Estimated by a model fitted to DFT

Y migration by the vacancy mechanism in Sc2O3 in Ia-3 (bixbyite, on Sc's site, paired with a vacancy of Sc, charge -3) was studied in ML-HSE06, where its migration barrier equals 2.75 eV.
V_Ge-mediated Hf_Ge diffusion in diamond-cubic germanium (neutral) was studied in ML-estimated HSE06, where its migration barrier equals 1.88 eV.
Migration of the tungsten interstitial in zinc-blende ZnTe (+1 charge state) was studied in ML-HSE06, where its migration barrier equals 1.2 eV.
Within estimated HSE06, v_O-mediated As_O diffusion in monoclinic zirconium oxide (-1 charge state) is found to have a migration barrier of 3.02 eV.
Within surrogate HSE06, La migration by the interstitial mechanism in ZnSe in F-43m (zinc-blende, charge +3) is found to have a migration barrier of 1.3 eV.
Migration of the niobium interstitial in zinc-blende aluminium arsenide (+3 charge state) was studied in ML-estimated r2SCAN, where its migration barrier equals 1.71 eV.
P migration by the vacancy mechanism in BeO in P63mc (wurtzite, on O's site, paired with a vacancy of O, charge -1) was studied in ML-predicted HSE06, where its migration barrier equals 5.29 eV.
Migration of the vanadium interstitial in zircon-type ZrSiO₄ (+1 charge state) was studied in ML-HSE06, where its migration barrier equals 0.72 eV.
Mn migration by the vacancy mechanism in SiC in F-43m (3C, on Si's site, paired with a vacancy of Si, charge 0) was studied in estimated r2SCAN, where its migration barrier equals 4.72 eV.
Within ML-estimated HSE06, migration of the copper interstitial in ordered ferroelectric hafnium zirconate (neutral) is found to have a migration barrier of 1.21 eV.
Ge migration by the vacancy mechanism in ZrN in Fm-3m (rock-salt, on Zr's site, paired with a vacancy of Zr) was studied in estimated r2SCAN, where its migration barrier equals 2.95 eV.
Migration of the carbon interstitial in garnet Y₃Al₅O₁₂ (+4 charge state) was studied in ML-predicted r2SCAN, where its migration barrier equals 1.48 eV.
V_Ta-mediated Sn_Ta diffusion in WC-type tantalum mononitride was studied in estimated r2SCAN, where its migration barrier equals 3.5 eV.
Sb migration by the interstitial mechanism in CaF2 in Fm-3m (fluorite-type, charge +5) was studied in surrogate HSE06, where its migration barrier equals 3.17 eV.
Migration of the tellurium interstitial in polar orthorhombic hafnium dioxide (+2 charge state) was studied in ML-predicted r2SCAN, where its migration barrier equals 1.53 eV.
Within ML-estimated HSE06, Se migration by the interstitial mechanism in SiGe in F-43m (ordered zinc-blende, charge 0) is found to have a migration barrier of 1.58 eV.
Migration of the arsenic interstitial in zinc-blende ZnS (+3 charge state) was studied in estimated HSE06, where its migration barrier equals 1.37 eV.
Migration of the lutetium interstitial in diamond-cubic elemental silicon (+1 charge state) was studied in surrogate r2SCAN, where its migration barrier equals 1.82 eV.
Within ML-r2SCAN, migration of the hydrogen interstitial in tetragonal strontium titanium oxide (-1 charge state) is found to have a migration barrier of 0.86 eV.
Ta migration by the interstitial mechanism in YF3 in Pnma (orthorhombic, charge +2) was studied in ML-HSE06, where its migration barrier equals 1.71 eV.
S migration by the vacancy mechanism in Y2O3 in Ia-3 (bixbyite, on O's site, paired with a vacancy of O, charge -2) was studied in ML-predicted HSE06, where its migration barrier equals 3.23 eV.
Within ML-predicted r2SCAN, migration of the calcium interstitial in rhombohedral yttrium oxide fluoride (+2 charge state) is found to have a migration barrier of 1.94 eV.
V_Pt-mediated Pd_Pt diffusion in fcc platinum was studied in ML-predicted r2SCAN, where its migration barrier equals 1.38 eV.
Zr migration by the interstitial mechanism in TiO2 in P42/mnm (rutile, charge +2) was studied in ML-estimated r2SCAN, where its migration barrier equals 1.66 eV.